Learned estimates of DFT results for real and hypothetical materials.

| compound | theory | remark | Schottky barrier height for electrons [eV] |
|---|---|---|---|
| NiAl(110) contact to monolayer arsenene | ML-r2SCAN+rVV10 with HSE06 band edges | this method failed a lab check | 0.66 |
| monolayer phosphorene on CoSi2(111) | ML-r2SCAN+rVV10 with HSE06 band edges | this method failed a lab check | 0.56 |
| monolayer h-BN on NiTe2 | ML-r2SCAN+rVV10 with HSE06 band edges | this method failed a lab check | 3.41 |
| Rh(111) contact to monolayer WS₂ | ML-r2SCAN+rVV10 with HSE06 band edges | this method failed a lab check | 0.94 |